{"formula": "rhombohedral YRuF6", "sg": "R-3", "xc": "ML-r2SCAN+U", "hole effective mass along [001] [m_0]": 15.3}
{"formula": "trigonal Ba7Al2Se9", "sg": "P312", "xc": "ML-r2SCAN shifted to the HSE06 gap", "lowest photon energy with direct absorption coefficient α_dir ≥ 10 μm⁻¹ [eV]": 2.96}
{"formula": "tetragonal SrY4Ga5", "sg": "P4/mmm", "xc": "ML-DFT (r2SCAN)", "real part of the dielectric function at 633 nm": -3.4}
{"formula": "orthorhombic Sc2Rh3Pt3", "sg": "Pmmm", "xc": "ML-DFT (r2SCAN)", "C12 [GPa]": 163}